The ML-estimated formation energy of germanium dichloride has a value of -0.93 eV per atom.
The ML-estimated formation energy of Ge2Pd has a value of -0.40 eV per atom.